# Values estimated by a neural network for materials that may not exist

[ML-HSE06 hybrid DFT] In4As3P [#25], point defect Hf_In (remark: further charges may be stable): transition level above valence band (+1/0) = 0.65 eV
[ML-HSE06 hybrid DFT] Ba2Bi2O7 [Imma], Zr on Bi's site (remark: further charges may be stable): transition level above valence band (+1/0) = 0.53 eV
[ML-r2SCAN with HSE06 band edges] Sr2CdO3 [Pnma], interstitial Cd (remark: further charges may be stable): transition level above valence band (+1/0) = 3.01 eV
[ML-HSE06 hybrid DFT] Rb2Ge3Se4 [#70], point defect Sr_Rb (remark: further charges may be stable): transition level above valence band (+1/0) = 1.69 eV
[ML-r2SCAN with HSE06 band edges] GaN [P63mc], Sn on Ga's site (remark: further charges may be stable): transition level above valence band (+1/0) = 3.19 eV
[ML-HSE06 hybrid DFT] BaAl4O7 [Pmn21], Ge on Al's site (remark: further charges may be stable): transition level above valence band (+1/0) = 4.76 eV
[ML-r2SCAN+rVV10 with HSE06 band edges] ScYSe3 [#12], point defect Ga_Sc (remark: further charges may be stable): transition level above valence band (+1/0) = 0.01 eV
[ML-HSE06 hybrid DFT] V2O5 [#9], point defect Ga_V (remark: further charges may be stable): transition level above valence band (+1/0) = 1.13 eV
[ML-r2SCAN with HSE06 band edges] Pd2Sn2In4O13 [#63], point defect Cr_Pd (remark: further charges may be stable): transition level above valence band (+1/0) = 1.12 eV
[ML-r2SCAN+rVV10 with HSE06 band edges] Ga2AsSe4 [#126], point defect Ga_i (remark: further charges may be stable): transition level above valence band (+1/0) = 1.84 eV
[ML-r2SCAN with HSE06 band edges] CrSrKO4 [#62], point defect V_O (remark: further charges may be stable): transition level above valence band (+1/0) = 1.54 eV
[ML-r2SCAN with HSE06 band edges] Al2S3 [#9], point defect Al_S (remark: further charges may be stable): transition level above valence band (+1/0) = 2.24 eV
[ML-HSE06 hybrid DFT] Ra3(BO3)P [P63/mmc], O on P's site (remark: further charges may be stable): transition level above valence band (+1/0) = 1.32 eV
[ML-r2SCAN with HSE06 band edges] TaBa2N3 [#15], point defect N_i (remark: further charges may be stable): transition level above valence band (+1/0) = 0.93 eV
[ML-HSE06 hybrid DFT] Re2SiBiSeS [P212121], Re vacancy (remark: further charges may be stable): transition level above valence band (+1/0) = 0.57 eV
[ML-HSE06 hybrid DFT] Th2Ca2C3 [#199], point defect As_C (remark: further charges may be stable): transition level above valence band (+1/0) = 1.05 eV
[ML-r2SCAN with HSE06 band edges] Li2PtI6O18 [#143], point defect Fe_Li (remark: further charges may be stable): transition level above valence band (+1/0) = 2.66 eV
[ML-HSE06 hybrid DFT] RbHCl2 [#140], point defect Ba_Rb (remark: further charges may be stable): transition level above valence band (+1/0) = 6.51 eV
[ML-r2SCAN with HSE06 band edges] Ca4In2Si2SnP8 [#5], point defect V_P (remark: further charges may be stable): transition level above valence band (+1/0) = 0.93 eV
[ML-r2SCAN+rVV10 with HSE06 band edges] Sr2CaP2 [Ibam], Br on P's site (remark: further charges may be stable): transition level above valence band (+1/0) = 1.68 eV
[ML-HSE06 hybrid DFT] Nb3TaK4O12 [#146], point defect K_Nb (remark: further charges may be stable): transition level above valence band (+1/0) = 1.36 eV
[ML-r2SCAN with HSE06 band edges] In8SbP7 [F-43m], Sb on In's site (remark: further charges may be stable): transition level above valence band (+1/0) = 0.82 eV
[ML-r2SCAN+rVV10 with HSE06 band edges] Ga2Ca5As6 [#55], point defect V_Ga (remark: further charges may be stable): transition level above valence band (+1/0) = 0.36 eV
[ML-HSE06 hybrid DFT] HgSiF6 [#225], point defect Br_F (remark: further charges may be stable): transition level above valence band (+1/0) = 1.25 eV
[ML-HSE06 hybrid DFT] Y2SrO4 [#63], point defect Mg_Y (remark: further charges may be stable): transition level above valence band (+1/0) = 0.63 eV
[ML-r2SCAN with HSE06 band edges] AlZn2AgS4 [#121], point defect Sr_Ag (remark: further charges may be stable): transition level above valence band (+1/0) = 3.09 eV
[ML-HSE06 hybrid DFT] Te2SO7 [#31], point defect Cl_Te (remark: further charges may be stable): transition level above valence band (+1/0) = 1.57 eV
[ML-r2SCAN+rVV10 with HSE06 band edges] CdTbNaTe3 [#63], point defect Na_Cd (remark: further charges may be stable; 4f levels left out): transition level above valence band (+1/0) = 0.05 eV
[ML-DD-RSH-CAM] Zn3MgO4 [#31], point defect Al_Zn (remark: further charges may be stable): transition level above valence band (+1/0) = 4.78 eV
[ML-r2SCAN with HSE06 band edges] AlBeAgO3 [#156], point defect Be_i (remark: further charges may be stable): transition level above valence band (+1/0) = 2.66 eV
[ML-HSE06 hybrid DFT] CuYS2 [#62], point defect Zr_Y (remark: further charges may be stable): transition level above valence band (+1/0) = 1.85 eV
[ML-DD-RSH-CAM] MgTa2O6 [P42/mnm], interstitial Ta (remark: further charges may be stable): transition level above valence band (+1/0) = 4.57 eV